ML-r2SCAN meta-GGA gives Zr3Ti6V2InTe12(100) surface in Pm-3m a r2SCAN-calculated hydrogen adsorption energy ΔE_H of -0.6 eV.
ML-HSE06 with spin–orbit coupling predicts that the In0.75Al0.25As/MgS0.5Te0.5 heterojunction, (001) orientation, at the in-plane lattice constant of Zn0.125Cd0.875Se (remark: this method failed a lab check) has a VBO (In0.75Al0.25As relative to MgS0.5Te0.5) of 0.9 eV.
ML-r2SCAN and r2SCAN+rVV10 predicts that Ba3Se2S in P-3m1 has a low-frequency dielectric constant of 12.
ML-r2SCAN+U gives Li2NiSn4O10 in P-1 an estimated energy gap of 2.2 eV.
ML-r2SCAN meta-GGA predicts that Hf2RuIrB4 in Pmn21 has a compression modulus of 266 GPa.
ML-HSE06 with spin–orbit coupling predicts that the Al0.125Ga0.875Sb/In0.625Al0.375P heterojunction, (001) orientation, at the in-plane lattice constant of GaAs (remark: this method failed a lab check) has a CBO (In0.625Al0.375P relative to Al0.125Ga0.875Sb) of 0.1 eV.
an ML model of the study of adsorption in HSE06 (starting from r2SCAN's structures) predicts that CuAlSi2P4(100) surface in I-4 has an energy of adsorption of CO from the Heyd–Scuseria–Ernzerhof (HSE06) functional of -1.0 eV.
ML-r2SCAN+rVV10 predicts that Ba3Y4In3Cu3S15 in Cmcm has a compression modulus of 68 GPa.
ML-r2SCAN meta-GGA predicts that the (20-1) surface of Mg3RhC4 in C2/m has a vacuum work function of 3.3 eV.
ML-r2SCAN+rVV10 predicts that 37.9Al2O3–33.1BaO–15.2HfO2–13.8SiO2 glass (mol%) (remark: a learned potential made the glass) has a per-atom formation energy of -3.3 eV/atom.
ML-r2SCAN meta-GGA gives Zr2TaMn in Fd-3m an estimated energy gap of 0.0 eV.
ML-r2SCAN+rVV10 gives RuZr2S6 in P1 an estimated energy gap of 0.4 eV.
ML-r2SCAN+rVV10 gives 68.4SnO2–17.8Al2O3–13.8In2O3 glass (mol%) (remark: a learned potential made the glass) a per-atom formation energy of -2.1 eV/atom.
ML-r2SCAN meta-GGA predicts that MgTiCu2(110) surface in P4/mmm has a vacuum work function of 4.0 eV.
ML-HSE06 hybrid DFT gives magnesium on the antimony site in Sb2Te3 in R-3m (remark: further charges may be stable) an acceptor level (0/1-) above E_v of 0.0 eV.
ML-r2SCAN+rVV10 with HSE06 band edges predicts that monolayer BiOCl on Ir(110) (remark: this method failed a lab check) has an n-SBH of -0.2 eV.